Approximate values from a learned model for real and hypothetical materials (not simulated directly)

Li$_2$ZnTa$_4$O$_{12}$ (P1)
functional: ML-r2SCAN
ε$_{elec}$ from r2SCAN: 4.7

Sr$_2$AgP$_2$H$_3$O$_9$ (C2/c)
functional: ML-r2SCAN
ε$_{inf}$: 2.8

CsAuWTe$_4$ (P$\bar{1}$)
functional: ML-r2SCAN
ε$_{elec}$ from r2SCAN: 7.8

BaSiB$_2$Te$_6$ (P1)
functional: ML-r2SCAN
ε$_{inf}$: 9

H$_6$PdC$_{12}$F$_8$ (P2$_1$/c)
functional: ML-PBEsol+U
ε$_{inf}$: 2.8

PbZn$_2$O$_2$Cl$_2$ (P4/mbm)
functional: ML-HSE06
ε$_{inf}$: 3.9

Cd$_3$Ta$_2$O$_8$ (C2/c)
functional: ML-HSE06
ε$_{inf}$: 3.9

Rb$_2$TeRh$_2$S$_3$ (P2$_1$/c)
functional: ML-HSEsol
ε$_{inf}$: 7.9

KCrP2Se7 (C2)
functional: ML-HSE06
ε$_{inf}$: 5.9

Ba4Ge2O3F10 (I-42d)
functional: ML-HSE06
ε$_{inf}$: 2.4

Sr$_3$Mn$_6$InIrS$_{13}$ (P1)
functional: ML-r2SCAN and r2SCAN+rVV10
ε$_{inf}$: 7.2

Nd$_2$MnTeO$_6$ (Pbca)
functional: ML-HSE06
ε$_{inf}$: 4.3